# Values estimated by a neural network for materials that may not exist

| Compound | Space group | Case | Theory | Remark | Result |
|---|---|---|---|---|---|
| YC2/InGaP2 (001) | - | - | ML-DFT (r2SCAN) | - | interface energy -0.43 J/m² |
| Pd3Pt8Rh4Zn6 | P-6m2, no. 187 | - | ML-DFT (r2SCAN) | - | plasma frequency 3.88 eV |
| HfO8Si3 | Pbca, no. 61 | oxygen diffusion via vacancies, ion charge: -2, path: the easiest | ML-r²SCAN on a learned potential's paths | - | migration barrier 1.02 eV |
| amorphous Ti62Ca38 oxide | - | - | ML-DFT (r2SCAN) | a learned potential made the glass | static dielectric constant 21.2 |